Crystal  Symmetry  Case  Method  Remark  Result
Cu3VS4  P-43m  Cl-on-S substitution, in the growth that favours it most  ML-r²SCAN with HSE06 band edges  further charges may be stable  formation energy in the +1 charge state with the Fermi level at the valence band maximum 0.19 eV
Zr2N2Se  P63/mmc  -  ML-HSE06  -  estimated minimum direct band gap 2.41 eV
Sc2Ga3Sb3  Pmmm  -  ML-r²SCAN  -  imaginary part of the interband dielectric function at 0.5 eV 104
BaSr2P3H6Se2N3  P21  -  ML-r²SCAN+rVV10  -  energy separation ΔE to the next valence band 0.015 eV
Ba3C3O  Cm  -  ML-r²SCAN  -  Young's modulus 38.2 GPa
NbAsO4  Pnna  -  ML-r²SCAN with spin–orbit coupling  -  spin splitting of the valence band 0.00 meV
BaAg2SnS4  P-1  -  ML-r²SCAN+rVV10 and r²SCAN  -  intensity of the strongest infrared line 306 km/mol
La2CoGa2  P-62m  -  ML-r²SCAN  -  imaginary part of the interband dielectric function at 2 eV 24.4
Ca3Y2P4  Immm  -  ML-r²SCAN  -  N(EF) 0.0586 per eV per atom
Mg2SnS4  Cmmm  -  ML-r²SCAN+rVV10  -  largest phonon band gap 0 cm-1
Be2CoAg3Sb3Pt18  Fm-3m  -  ML-r²SCAN  -  light transmittance τv of a 10 nm layer 18.7 %
Zr3Os2Rh  P4/mmm  -  ML-r²SCAN  -  hyperbolic bandwidth 0.000 eV
Zn4VPdGe2  Pnnn  -  ML-r²SCAN  -  wavelength of the reflectance dip 537 nm
YNa(SO4)2  P1  -  ML-r²SCAN  -  m*_DOS,h 10.8 m₀
ZrNiAuIr  Pmmm  -  ML-r²SCAN  -  optical reflectivity R at 550 nm 63.0 %
Pnma SrTa2O6 (101)/Cmcm KCuO2 (010) heterostructure  -  -  ML-r²SCAN+rVV10 with HSE06 band edges  -  CBO (SrTa2O6 − KCuO2) 1.86 eV